formula	space group	case	method	result
TiIr<sub>5</sub>	P4/mmm	-	ML-r2SCAN+rVV10	energetic preference for ferromagnetism over the lowest-lying alternative ordering 0 meV per magnetic atom
Sr<sub>6</sub>MnO<sub>8</sub>	Fm-3m	300 K	ML-r2SCAN+U	median speed of heat-carrying phonons 3.18 km s⁻¹
CoNiGe	F-43m	-	ML-DFT-r2SCAN	energetic preference for ferromagnetism over the lowest-lying alternative ordering -33 meV per magnetic atom
Ba<sub>3</sub>As<sub>4</sub>	Fdd2	neutral V<sub>As</sub> center, arsenic-rich environment	ML-r2SCAN+rVV10	unrelaxed E<sub>form</sub> 1.89 eV